Q: What does ML-r2SCAN+rVV10 give for monolayer Sb2Te3 on Os(10-10)?
A: The unrelaxed work of separation is 3.36 J/m².

Q: What does ML-r2SCAN+rVV10 give for the Cu (110)/single-layer BiOCl junction?
A: The unrelaxed work of separation is 0.53 J/m².

Q: What does ML-r2SCAN+rVV10 give for the VS2/single-layer InSe junction?
A: The unrelaxed work of separation is 0.25 J/m².

Q: What does ML-r2SCAN+rVV10 give for the VN (100)/single-layer arsenene junction?
A: The unrelaxed work of separation is 0.66 J/m².

Task: estimate the ML-r2SCAN+rVV10 result for the Cu3Au (111)/single-layer WSSe (S side down) junction.
Answer: unrelaxed work of separation 0.72 J/m²

Q: What does ML-r2SCAN+rVV10 give for the Ag (100)/single-layer BiOI junction?
A: The unrelaxed work of separation is 0.50 J/m².

Q: What does ML-r2SCAN+rVV10 give for monolayer PtSe2 on TiN(110)?
A: The unrelaxed work of separation is 1.72 J/m².

Q: What does ML-r2SCAN+rVV10 give for the 1T-TaSe2/single-layer BiOCl junction?
A: The unrelaxed work of separation is 0.23 J/m².

Q: What does ML-r2SCAN+rVV10 give for the TiSe2/single-layer antimonene junction?
A: The unrelaxed work of separation is 0.26 J/m².

Q: What does ML-r2SCAN+rVV10 give for monolayer PtSe2 on Au(110)?
A: The unrelaxed work of separation is 0.95 J/m².

Task: estimate the ML-r2SCAN+rVV10 result for monolayer WSSe (Se side down) on Os(0001).
Answer: unrelaxed work of separation 1.15 J/m²

Task: estimate the ML-r2SCAN+rVV10 result for the AuAl2 (111)/single-layer arsenene junction.
Answer: unrelaxed work of separation 0.78 J/m²